tetragonal Zr8Al3Tc4B (P4/mmm, No. 123) by ML-DFT-r2SCAN → ΔEf -0.5 eV/atom
tetragonal Sc2CoZn4Ge2(0 0 1) surface (I4/mmm, No. 139) by ML-DFT-r2SCAN → work function φ 3.5 eV